A fitted model's guesses for materials that may not exist (not simulated directly):

crystal, space group, system, method, remark, result
I4/mmm Na4OI2(001) on Pa-3 MgSe2(100), -, -, ML-r2SCAN+rVV10, this method failed a lab check, W_sep 0.27 J m-2
Al, -, dilute Ir impurity, ML-r²SCAN, -, dissolution energy from the elemental solute -2.21 eV
MgZnSn, P63mc, (10-11) surface, ML-r²SCAN, -, WF 3.92 eV
orthorhombic Ca₂Sn(100)/hexagonal ZnO(112̄0) heterojunction, -, -, ML-r2SCAN+rVV10 with HSE06 band edges, -, valence band offset ΔE_v (positive if lower in ZnO) 2.77 eV
Ta₂Hf₅N₁₀, C2/m, N vacancy (V_N), ML-r2SCAN with HSE06 band edges, further charges may be stable, (0/+) defect level above the top of the valence band 1.96 eV
"tetragonal BaTe₃(101)/hexagonal MoSe₂(0001) interface, lattice match 2", -, -, ML-r2SCAN+rVV10, this method failed a lab check, W_sep 0.29 J m-2
AlCo₆Y₁₂, F222, -, ML-r²SCAN, -, ħω_p 1.39 eV
Y11UIn2Pt, Cmmm, (021) surface, ML-r²SCAN, -, WF 3.09 eV
HfSiO₄(100)–CuZn(110) interface, -, -, ML-r2SCAN+rVV10 with HSE06 band edges, -, n-type Schottky barrier height 2.55 eV
monoclinic ScTaO₄(010)/cubic Ge(110) heterojunction, -, -, ML-r2SCAN+rVV10 with HSE06 band edges, -, valence band offset ΔE_v (positive if lower in Ge) -4.27 eV
Al₄BaSe₇, Pmn2₁, -, ML-HSE06, -, estimated band-gap energy 3.46 eV
B₂CF₂, P3̄m1, C self-interstitial (Cᵢ), ML-r2SCAN+rVV10 with HSE06 band edges, further charges may be stable, (0/+) defect level above the top of the valence band 1.46 eV